Estimated by a model fitted to DFT

| Formula | Theory | Remark | W_sep [J m⁻²] |
|---|---|---|---|
| NbTe2(20-1) on a LaRu2(100) substrate | estimated r2SCAN+rVV10 | - | 1.67 |
| P6/mmm YSi2(10-10) on I4/mcm Zr2Ni(101) | estimated r2SCAN+rVV10 | - | 3.53 |
| Pt2Si(100) on a PdCoO2(01-15) substrate | estimated r2SCAN+rVV10 | - | 2.39 |
| Zr2Se(100) on an Ac2O3(01-11) substrate | estimated r2SCAN+rVV10 | this method failed a lab check: work of separation | 0.99 |
| Fd-3m Si(100) on P63/mmc GaSe(0001) | estimated r2SCAN+rVV10 | - | 0.28 |
| NdCd(110) on a FePd(001) substrate | estimated r2SCAN+rVV10 | - | 2.98 |
| MgTi2O5(001) on a LiF(100) substrate | estimated r2SCAN+rVV10 | - | 0.5 |
| Pm-3m CsCl(100) on Pnma SrHfO3(010) | estimated r2SCAN+rVV10 | - | 0.63 |
| Rh(111) on Ta-ended Ta2B(001) (CuAl2 structure) | estimated r2SCAN+rVV10 | this method has passed no lab check, and failed one on pairs that react | 6.09 |
| RuO2(100) on a GdGaO3(001) substrate | estimated r2SCAN+rVV10 | this method failed a lab check: work of separation | 2.85 |
| SrTiO3(100) on a CoAsS(010) substrate | estimated r2SCAN+rVV10 | - | 0.8 |
| BiI3(0001) on a Cu2HgSiS4(010) substrate | estimated r2SCAN+rVV10 | - | 0.23 |
| LaGa2(0001) on a SrMg2Bi2(10-11) substrate | estimated r2SCAN+rVV10 | this method failed a lab check: work of separation | 1.15 |
| MgGeAs2(110) on a LaSF(001) substrate | estimated r2SCAN+rVV10 | - | 0.66 |
| ZrTe(10-11) on a Pd(111) substrate | estimated r2SCAN+rVV10 | - | 3.75 |
| TiN(001) on a TaN-terminated TaN(10−11) (tungsten carbide type) substrate | estimated r2SCAN+rVV10 | this method has passed no lab check, and failed one on pairs that react | 2.17 |